Estimated by a model fitted to DFT

K (110)/YB-terminated YB2 (11−21) by ML-estimated r2SCAN+rVV10 (remark: this method has passed no lab check, and failed one on pairs that react) -> work of separation 0.87 J/m²
film of tetragonal Ir3Si (101) on cubic YIr2 (111) by ML-estimated r2SCAN+rVV10 -> work of separation 4.55 J/m²
Al (111)/N-terminated ε-TaN-structured TaN (11−21) by ML-estimated r2SCAN+rVV10 (remark: this method has passed no lab check, and failed one on pairs that react) -> work of separation 2.41 J/m²
P-3m1 SrMg2As2(0001) on P63/mmc Na3As(0001) by ML-estimated r2SCAN+rVV10 -> work of separation 0.65 J/m²
F-43m BeS(110) on R3m ZrCl2(0001) by ML-estimated r2SCAN+rVV10 -> work of separation 0.26 J/m²
film of B27-TiB (001) on hexagonal TiB2 (10-11) by ML-estimated r2SCAN+rVV10 -> work of separation 3.79 J/m²
P63/mmc Ru(0001) on Pm-3m LaZn(110) by ML-estimated r2SCAN+rVV10 -> work of separation 3.45 J/m²
film of cubic Ti2C (110) on Mn5Si3-type Y5Si3 (10-10) by ML-estimated r2SCAN+rVV10 -> work of separation 3.59 J/m²
film of tetragonal Hf2Ge (112) on tetragonal CoPt (100) by ML-estimated r2SCAN+rVV10 -> work of separation 4.35 J/m²
film of fcc Co (111) on cubic SnF3 (110) by ML-estimated r2SCAN+rVV10 (remark: this method failed a lab check: work of separation) -> work of separation 1.07 J/m²
film of hexagonal WC (10-10) on pyrite-type PdSb2 (100) by ML-estimated r2SCAN+rVV10 -> work of separation 1.82 J/m²
Ce(001) on OsO2(101) (rutile structure) by ML-estimated r2SCAN+rVV10 (remark: this method has passed no lab check, and failed one on pairs that react) -> work of separation 4.98 J/m²
I41md NbP(101) on Fm-3m BaS(100) by ML-estimated r2SCAN+rVV10 (remark: this method failed a lab check: work of separation) -> work of separation 0.94 J/m²
film of WC-type ZrTe (10-10) on tetragonal BiOI (001) by ML-estimated r2SCAN+rVV10 (remark: this method failed a lab check: work of separation) -> work of separation 0.24 J/m²
film of rhombohedral Ti5Al2C3 (0001) on trigonal Ti6O (0001) by ML-estimated r2SCAN+rVV10 -> work of separation 4.54 J/m²
film of hexagonal NiSb (10-10) on tetragonal Zr3GeO8 (001) by ML-estimated r2SCAN+rVV10 (remark: this method failed a lab check: work of separation) -> work of separation 0.42 J/m²